# Neural-network predictions for possibly hypothetical materials (not simulated directly)

Formula; Space group; System; Method; Remark; E_vac − E_VBM [eV]
ZnCO₃(001) slab; Pnma; from the bulk band edges; ML-HSE06; -; 7.91
YCuGeSe3; Cmcm; (110) surface, from the bulk band edges; ML-r²SCAN; -; 4.97
Gd₆TeO₁₂(101̄7) slab; R3̄m; from the bulk band edges; ML-r²SCAN; -; 6.06
ZrK₂P₂(011̄2) slab; P3̄m1; from the bulk band edges; ML-HSE06; -; 2.86
Gd₉Sc₃Nb₈O₃₈(213̄0) slab; P6₃cm; from the bulk band edges; ML-HSE06; -; 6.98
Co₃Nb₂O₈(112) slab; P1̄; from the bulk band edges; ML-r²SCAN; -; 6.49
KGaBr₄(100) slab; P2₁/c; from the bulk band edges; ML-r2SCAN+rVV10; -; 7.22
GeW₂TeSe₄(112̄0) slab; P3; from the bulk band edges; ML-r2SCAN+rVV10; -; 5.10
In2TeSe; P-6m2; (11-20) surface, from the bulk band edges; ML-r2SCAN+rVV10; -; 4.90
ScS₂(311̄) slab; C2/m; from the bulk band edges; ML-HSE06; -; 6.11
CsRb2I3O9; P21/c; (10-1) surface, from the bulk band edges; ML-HSE06; -; 6.71
Pr₂O₂(TeO₄); C2/c; (201̄) slab, from the bulk band edges; ML-r²SCAN; 4f levels left out; 6.69
K₂Sb₄O₁₁(110) slab; Pmma; from the bulk band edges; ML-r²SCAN; -; 6.68
Ba₃SnP₃(101) slab; P2₁/c; from the bulk band edges; ML-HSE06; -; 2.76
AgLa₃O₅(001) slab; Pna2₁; from the bulk band edges; ML-HSE06; -; 5.07
Ag₂HgI₄(201) slab; P4̄2m; from the bulk band edges; ML-HSE06; -; 6.44